Surrogate-model predictions

| Compound | Space group | Case | Functional | Remark | Result |
|---|---|---|---|---|---|
| zircon (ZrSiO4) | - | Ga_{Si}–Sr_{Si} center | estimated DFT-HSE06 | - | E_bind for Fermi level in the middle of the gap (positive = bound) -0.67 eV |
| α-quartz SiO2 | P3221 | C on Si's site next to interstitial C | estimated DFT-HSE06 | shallow levels aren't counted | (0/+) CTL above the VBM 3.65 eV |
| wurtzite gallium nitride | P63mc | Ga_{N}–Be_{i} center | ML-DFT-HSE06 | - | E_bind for Fermi level in the middle of the gap (positive = bound) 0.75 eV |
| zinc blende gallium arsenide | - | Re_{Ga}–V_{Ga} center | surrogate DFT-HSE06 | - | E_bind for Fermi level at the conduction band minimum (positive = bound) 0.11 eV |